These calculated values have been blurred a little, so none is exact

wurtzite GaN [P6_3mc, No. 186], defect pair of a Li substitutional on Ga and a F substitutional on N by approximate HSE -> E_bind (energy cost of separating the pair) for Fermi energy at the valence band edge 1.61 eV
C [Fd-3m], N on C's site next to P on C's site by approximate HSE -> E_bind (energy cost of separating the pair) for neutral pair from neutral constituents 2.41 eV
hexagonal La2O3 [P-3m1, No. 164], defect pair of an O monovacancy and a F substitutional on O by approximate HSE -> E_bind (energy cost of separating the pair) for F_O⁺¹ + V_O⁰ -> (F_O-V_O)⁺¹ 0.02 eV
4H-SiC, defect pair of a native C interstitial and an Al substitutional on Si by approximate HSE -> E_bind (energy cost of separating the pair) for Fermi energy at the valence band edge 1.56 eV
diamond cubic Si, defect pair of a P substitutional and a Bi substitutional by approximate HSE -> E_bind (energy cost of separating the pair) for neutral pair from neutral constituents 0.68 eV
HfZrO4 [Pc, No. 7], defect pair of an Y substitutional on Hf and a F substitutional on O, atomically ordered alloy by approximate HSE -> E_bind (energy cost of separating the pair) for F_O⁺¹ + Y_Hf⁰ -> (F_O-Y_Hf)⁺¹ 0.19 eV
zircon-type HfSiO4, defect pair of a Si monovacancy and a P substitutional on Si by approximate HSE (remark: P_Si–v_Si can rearrange into a lower defect; v_Si can rearrange into a lower defect) -> E_bind (energy cost of separating the pair) for P_Si⁺¹ + V_Si⁻¹ -> (P_Si-V_Si)⁰ 0.25 eV
beta-Ga2O3, defect pair of a Ga monovacancy and a Zr substitutional on Ga by approximate HSE (remark: the host may rearrange around Zr_Ga–v_Ga(+1); Zr_Ga–v_Ga can rearrange into a lower defect; v_Ga can rearrange into a lower defect) -> E_bind (energy cost of separating the pair) for Zr_Ga⁺¹ + V_Ga⁰ -> (Zr_Ga-V_Ga)⁺¹ 0.22 eV
h-BN [P6_3/mmc, No. 194], defect pair of a N monovacancy and a C substitutional on N by approximate HSE (remark: C_N–v_N(0) has rearranged away from the named sites) -> E_bind (energy cost of separating the pair) for C_N⁻¹ + V_N⁺¹ -> (C_N-V_N)⁰ 2.3 eV
m-ZrO2, defect pair of an O monovacancy and a Nb substitutional on Zr by approximate HSE -> E_bind (energy cost of separating the pair) for Nb_Zr⁻¹ + V_O⁻¹ + e⁻ -> (Nb_Zr-V_O)⁻³ 0.47 eV